| Crystal | Symmetry | Functional | Estimated band gap E_g [eV] |
|---|---|---|---|
| CuBa2S4 | Fd-3m | ML-DFT (r2SCAN) | 0.0 |
| LaMg6ScS8 | I4/mmm | ML-DFT (r2SCAN) | 0.0 |
| SrBi3Se3Br5 | #156 | ML-r2SCAN+D4 | 1.6 |
| VTa2Si6 | #21 | ML-DFT (r2SCAN) | 0.0 |
| La6Be5Ga10B4O35 | #113 | ML-r2SCAN+rVV10 | 4.3 |
| Sr4Li3Ga3IrO12 | P21/c | ML-r2SCAN+rVV10 | 0.6 |
| TiCu3Ga3 | #2 | ML-DFT (r2SCAN) | 0.0 |
| RhTa2Se5 | #63 | ML-r2SCAN+rVV10 | 0.0 |